# Estimates from a network trained on simulations for known or invented materials (not simulated directly)

ML-r2SCAN+rVV10 with HSE06 band edges predicts that PtTe/1L BiOI (remark: this method failed a lab check) has an n-type Schottky barrier height of -0.03 eV.